{"formula": "AgCuCdSiTe4", "sg": "I-4", "case": "antisite Ag on the Cd sublattice, growth conditions most conducive to defect formation", "xc": "ML-r2SCAN with HSE06 band edges", "remark": "further charges may be stable", "E_form at the VBM (q = 0) [eV]": 0.5}
{"formula": "ordered In0.5Al0.5Sb", "sg": "P-4m2", "case": "substitutional Si impurity at the Al site, growth conditions most conducive to defect formation", "xc": "ML-r2SCAN+rVV10 with HSE06 band edges", "remark": "further charges may be stable", "E_form at the VBM (q = 0) [eV]": 1.4}
{"formula": "AlSiO3", "sg": "P-31m", "case": "substitutional F impurity at the O site, growth conditions most conducive to defect formation", "xc": "ML-r2SCAN with HSE06 band edges", "remark": "further charges may be stable", "E_form at the VBM (q = 0) [eV]": 2.8}
{"formula": "Mg7Cd14Te22S", "sg": "C2", "case": "Mg vacancy, growth conditions most conducive to defect formation", "xc": "ML-r2SCAN+rVV10 with HSE06 band edges", "remark": "further charges may be stable", "E_form at the VBM (q = 0) [eV]": 1.8}
{"formula": "Sr3As4", "sg": "Fdd2", "case": "substitutional Li impurity at the As site, growth conditions most conducive to defect formation", "xc": "ML-r2SCAN+rVV10 with HSE06 band edges", "remark": "further charges may be stable", "E_form at the VBM (q = 0) [eV]": 1.5}
{"formula": "VRuAs", "sg": "F-43m", "case": "Sb on As's site, in the growth that favours it most", "xc": "ML-r2SCAN with HSE06 band edges", "remark": "further charges may be stable", "E_form at the VBM (q = 0) [eV]": 0.5}
{"formula": "ordered ZnSn0.5Si0.5As2", "sg": "I-4", "case": "substitutional Ge impurity at the Zn site, growth conditions most conducive to defect formation", "xc": "ML-r2SCAN with HSE06 band edges", "remark": "further charges may be stable", "E_form at the VBM (q = 0) [eV]": 1.7}
{"formula": "Ba2OTe", "sg": "P4/nmm", "case": "substitutional K impurity at the Ba site, growth conditions most conducive to defect formation", "xc": "ML-r2SCAN+rVV10 with HSE06 band edges", "remark": "further charges may be stable", "E_form at the VBM (q = 0) [eV]": 1.2}
{"formula": "Rb6Ge2O7", "sg": "P21/c", "case": "interstitial H atom, growth conditions most conducive to defect formation", "xc": "ML-r2SCAN with HSE06 band edges", "remark": "further charges may be stable", "E_form at the VBM (q = 0) [eV]": 2.2}
{"formula": "dibarium silicide (Ba2Si)", "sg": "Pnma", "case": "Ba vacancy, growth conditions most conducive to defect formation", "xc": "ML-r2SCAN with HSE06 band edges", "remark": "further charges may be stable", "E_form at the VBM (q = 0) [eV]": 1.8}
{"formula": "Cd4BeS5", "sg": "I-4", "case": "interstitial Cd, growth conditions most conducive to defect formation", "xc": "ML-r2SCAN with HSE06 band edges", "remark": "further charges may be stable", "E_form at the VBM (q = 0) [eV]": 3.1}
{"formula": "Cu2CdSiGe2Se2", "sg": "Fmm2", "case": "Cd vacancy, growth conditions most conducive to defect formation", "xc": "ML-r2SCAN+rVV10 with HSE06 band edges", "remark": "further charges may be stable", "E_form at the VBM (q = 0) [eV]": 1.4}
{"formula": "Ag2CdSiSe2Te2", "sg": "C2", "case": "substitutional Au impurity at the Te site, growth conditions most conducive to defect formation", "xc": "ML-r2SCAN with HSE06 band edges", "remark": "further charges may be stable", "E_form at the VBM (q = 0) [eV]": 1.5}
{"formula": "MoTe2", "sg": "P63/mmc", "case": "F on Te's site, in the growth that favours it most", "xc": "ML-r2SCAN+rVV10 with HSE06 band edges", "remark": "further charges may be stable", "E_form at the VBM (q = 0) [eV]": 1.9}
{"formula": "Cs2LiGaF6", "sg": "Fm-3m", "case": "Ga on Li's site, in the growth that favours it most", "xc": "ML-r2SCAN with HSE06 band edges", "remark": "further charges may be stable", "E_form at the VBM (q = 0) [eV]": 2.7}
{"formula": "SrAgSb", "sg": "Pnma", "case": "substitutional Ho impurity at the Sr site, growth conditions most conducive to defect formation", "xc": "ML-r2SCAN with HSE06 band edges", "remark": "further charges may be stable", "E_form at the VBM (q = 0) [eV]": 1.3}
{"formula": "Hf4ZrZn8Ge3O24", "sg": "P21/c", "case": "substitutional Ca impurity at the Ge site, growth conditions most conducive to defect formation", "xc": "ML-r2SCAN with HSE06 band edges", "remark": "further charges may be stable", "E_form at the VBM (q = 0) [eV]": 4.9}
{"formula": "calcium tin oxide (CaSnO3)", "sg": "Pnma", "case": "substitutional Mn impurity at the Ca site, growth conditions most conducive to defect formation", "xc": "ML-r2SCAN with HSE06 band edges", "remark": "further charges may be stable", "E_form at the VBM (q = 0) [eV]": 0.6}
{"formula": "Mg4Nb8ZnO25", "sg": "C2/c", "case": "antisite Zn on the Nb sublattice, growth conditions most conducive to defect formation", "xc": "ML-r2SCAN with HSE06 band edges", "remark": "further charges may be stable", "E_form at the VBM (q = 0) [eV]": 4.4}
{"formula": "ordered CdTe0.75Se0.25", "sg": "Pmm2", "case": "Se vacancy, growth conditions most conducive to defect formation", "xc": "ML-r2SCAN+rVV10 with HSE06 band edges", "remark": "further charges may be stable", "E_form at the VBM (q = 0) [eV]": 1.5}
{"formula": "TbVO4", "sg": "C2/c", "case": "interstitial O, in the growth that favours it most", "xc": "ML-r2SCAN with HSE06 band edges", "remark": "further charges may be stable", "E_form at the VBM (q = 0) [eV]": 2.8}
{"formula": "MgB2SnAs4", "sg": "I-42m", "case": "substitutional Si impurity at the B site, growth conditions most conducive to defect formation", "xc": "ML-r2SCAN+rVV10 with HSE06 band edges", "remark": "further charges may be stable", "E_form at the VBM (q = 0) [eV]": 1.5}
{"formula": "MgWO4·H2O", "sg": "P21/c", "case": "substitutional Al impurity at the Mg site, growth conditions most conducive to defect formation", "xc": "ML-r2SCAN with HSE06 band edges", "remark": "further charges may be stable", "E_form at the VBM (q = 0) [eV]": 2.2}
{"formula": "RaWO4", "sg": "I41/a", "case": "substitutional Li impurity at the Ra site, growth conditions most conducive to defect formation", "xc": "ML-r2SCAN with HSE06 band edges", "remark": "further charges may be stable", "E_form at the VBM (q = 0) [eV]": 2.5}
{"formula": "strontium magnesium niobate (Sr3MgNb2O9)", "sg": "P-3m1", "case": "substitutional Cl impurity at the O site, growth conditions most conducive to defect formation", "xc": "ML-r2SCAN with HSE06 band edges", "remark": "further charges may be stable", "E_form at the VBM (q = 0) [eV]": 2.5}
{"formula": "Be2C", "sg": "Fm-3m", "case": "Ge on Be's site, in the growth that favours it most", "xc": "ML-r2SCAN with HSE06 band edges", "remark": "further charges may be stable", "E_form at the VBM (q = 0) [eV]": 5.2}
{"formula": "Mg2CdAl2P4", "sg": "C2/m", "case": "antisite Mg on the Cd sublattice, growth conditions most conducive to defect formation", "xc": "ML-r2SCAN+rVV10 with HSE06 band edges", "remark": "further charges may be stable", "E_form at the VBM (q = 0) [eV]": 0.1}
{"formula": "ordered Mg0.5Zn0.5O", "sg": "P3m1", "case": "substitutional Eu impurity at the Mg site, growth conditions most conducive to defect formation", "xc": "ML-r2SCAN with HSE06 band edges", "remark": "further charges may be stable", "E_form at the VBM (q = 0) [eV]": 1.2}
{"formula": "AgZn2InTe4", "sg": "I-42m", "case": "Ag vacancy, growth conditions most conducive to defect formation", "xc": "ML-r2SCAN with HSE06 band edges", "remark": "further charges may be stable", "E_form at the VBM (q = 0) [eV]": 0.7}
{"formula": "Cu2HgGeSeS3", "sg": "Cm", "case": "Mg on Cu's site, in the growth that favours it most", "xc": "ML-r2SCAN with HSE06 band edges", "remark": "further charges may be stable", "E_form at the VBM (q = 0) [eV]": 0.9}
{"formula": "rhodium diarsenide (RhAs2)", "sg": "P21/c", "case": "substitutional Ru impurity at the As site, growth conditions most conducive to defect formation", "xc": "ML-r2SCAN with HSE06 band edges", "remark": "further charges may be stable", "E_form at the VBM (q = 0) [eV]": 2.4}
{"formula": "Ba2SrO3", "sg": "Immm", "case": "Gd on Ba's site, in the growth that favours it most", "xc": "ML-r2SCAN with HSE06 band edges", "remark": "further charges may be stable", "E_form at the VBM (q = 0) [eV]": 0.2}